Estimates, from a fitted model

Columns: ML-estimated ε_0; ML-estimated thermal conductivity [W m⁻¹ K⁻¹]; ML-estimated bulk modulus B [GPa]; ML-estimated shear modulus [GPa]; ML-estimated indentation hardness [GPa]
NaNi4Nb3O12 is 17.5 2.99 160 70 9
GdSnTaO6 is 20.5 4.51 170 78 7.7
BaTi2S5 is 32.0 0.90 51 28 2.6
SrTaO2P is 41.7 3.54 120 76 9
SrRh2(As2O7)2 is 8.4 3.17 71 40 7.9
C2/c ZrAs2O7 is 10.2 5.5 75 44 6.2
BaAsO2N is 10.7 2.44 54 27 3.4
Fe0.9Ba0.1Sc2Te4 is 23.6 1.33 44 24 2.1
Ti0.25Zr0.25Hf0.2375Ce0.0125Sn0.25O2 is 28.8 2.94 180 74 9
ZrAgCl5 is 8.4 0.55 16 6.7 0.9
Cs3Nb5O14 is 36.1 1.45 77 43 5.9
Sr3CoO4 is 13.4 2.77 100 52 5.6
ZnO2F is 7.2 3.79 76 36 3.2
Sr3GdV3O12 is 10.7 2.01 80 37 4.7
Gd2CuB8O16 is 7.3 4.57 120 59 11
R-3 ZrCoO3 is 17.3 4.78 170 72 7.9
Ba3Mg2Ta2SeO13 is 15.1 1.60 110 58 7.4
Mg5TaCo3O12 is 10.6 3.89 170 90 11
SiFeF6 is 5.1 2.54 32 30 4.1
Sr2LuVO6 is 20.3 2.78 130 66 8
Mg4Nb2S9 is 15.5 1.74 62 31 3.2
I2O7 is 7.6 5.6 28 24 3.0
BeAlGeO4(OH) is 7.1 6.5 140 90 11
Na8Co2O7 is 9.0 3.21 52 22 3.4